Rough figures, taken from calculations and perturbed at random

- monoclinic HfO2 (P21/c), Ti replacing a Hf atom paired with an O interstitial: approximate HSE06 fixed-charge binding energy for Ti_Hf(-1) + O_i(-2) → Ti_Hf–O_i(-3) -0.33 eV